Surrogate-model predictions

Calculations on cubic La(110) on top of TiSi2(021) [Cmcm] with ML-predicted r2SCAN+rVV10 yield a work of separation of 2.84 J/m².

Calculations on SiO2(101) (α-cristobalite type) with a NiAl(110) overlayer with ML-predicted r2SCAN+rVV10 (remark: this method failed a lab check: a work of adhesion's change between two substrates) yield a work of separation of 0.24 J/m².

With ML-predicted r2SCAN+rVV10, we obtain for cubic YH2(110) on top of tetragonal CdAs2(100) (remark: this method failed a lab check: work of separation) a work of separation of 1.69 J/m².

With ML-predicted r2SCAN+rVV10, we obtain for tetragonal Sr2ZnN2(110) on top of cubic RbF(100) a work of separation of 0.41 J/m².

Calculations on calcite-type MgCO3(10−14) with a TiAl(101) overlayer with ML-predicted r2SCAN+rVV10 (remark: this method failed a lab check: a work of adhesion's change between two substrates) yield a work of separation of 0.68 J/m².

With ML-predicted r2SCAN+rVV10, we obtain for CsCl-type TbZn(110) on top of trigonal Te(10-10) (remark: this method failed a lab check: work of separation) a work of separation of 2.25 J/m².

With ML-predicted r2SCAN+rVV10, we obtain for rhombohedral Ni3Se2(10-11) on top of rock-salt TbAs(100) a work of separation of 1.4 J/m².

Calculations on anti-ThCr2Si2-type Gd2BiO2(103) on top of trigonal MgBe2N2(0001) with ML-predicted r2SCAN+rVV10 (remark: this method failed a lab check: work of separation) yield a work of separation of 0.78 J/m².

With ML-predicted r2SCAN+rVV10, we obtain for trigonal SnSe2(0001) on top of tetragonal Sr4As2O(001) a work of separation of 0.73 J/m².

With ML-predicted r2SCAN+rVV10, we obtain for cubic ScPt3(100) on top of L21 Co2FeAl(100) a work of separation of 5.22 J/m².

With ML-predicted r2SCAN+rVV10, we obtain for rhombohedral NaScO2(10-14) on top of cubic GaN(110) a work of separation of 1.69 J/m².

With ML-predicted r2SCAN+rVV10, we obtain for cubic Nb3Sn(111) on top of rhombohedral Sb2Te3(0001) (remark: this method failed a lab check: work of separation) a work of separation of 2.38 J/m².

Calculations on hexagonal K3Sb(0001) on top of loellingite FeAs2(001) with ML-predicted r2SCAN+rVV10 yield a work of separation of 0.82 J/m².

With ML-predicted r2SCAN+rVV10, we obtain for rhombohedral LiPb(01-12) on top of hexagonal Be(10-10) a work of separation of 1.64 J/m².

With ML-predicted r2SCAN+rVV10, we obtain for δ-NbN(100) on top of orthorhombic Sr2Ge(100) (remark: this method failed a lab check: work of separation) a work of separation of 0.79 J/m².

Calculations on R-3m Bi4Se3(0001) on Pm-3m K3OI(110) with ML-predicted r2SCAN+rVV10 (remark: this method failed a lab check: work of separation) yield a work of separation of 0.3 J/m².

Calculations on rhombohedral LaCuO3(10-14) on top of trigonal Er2O2Se(01-11) with ML-predicted r2SCAN+rVV10 (remark: this method failed a lab check: work of separation) yield a work of separation of 1.16 J/m².

With ML-predicted r2SCAN+rVV10, we obtain for Pm-3n V3Si(110) on Fm-3m Rh2P(110) a work of separation of 4.64 J/m².

With ML-predicted r2SCAN+rVV10, we obtain for rhombohedral SrNiF6(11-20) on top of cubic AgBr(100) a work of separation of 0.65 J/m².

Calculations on tetragonal Pt3Ge(112) on top of orthorhombic Sb2Se3(101) with ML-predicted r2SCAN+rVV10 (remark: this method failed a lab check: work of separation) yield a work of separation of 1.18 J/m².

With ML-predicted r2SCAN+rVV10, we obtain for tetragonal Ti4O5(001) on top of tetragonal HgCdTe2(001) [zincblende (100)] (remark: this method failed a lab check: work of separation) a work of separation of 0.91 J/m².

With ML-predicted r2SCAN+rVV10, we obtain for P63/mmc Ho(10-10) on Pm-3m KMgF3(100) (remark: this method failed a lab check: work of separation) a work of separation of 0.73 J/m².

With ML-predicted r2SCAN+rVV10, we obtain for F-43m InAs(110) on Imma Zn2SnO4(010) [spinel (110)] a work of separation of 1.59 J/m².

Calculations on cubic LaPt2(110) on top of half-Heusler VFeSb(110) with ML-predicted r2SCAN+rVV10 (remark: this method failed a lab check: work of separation) yield a work of separation of 2.81 J/m².